Surrogate-model predictions

Formula & Theory & Remark & W_sep [J/m²] \\
\hline
cubic ErNiSb(110) with a rhombohedral Y2C(0001) overlayer & ML-r²SCAN+rVV10 & this method failed a lab check: work of separation & 2.2 \\
cubic NaF(100) with an antiperovskite Na3OCl(110) overlayer & ML-r²SCAN+rVV10 & - & 0.4 \\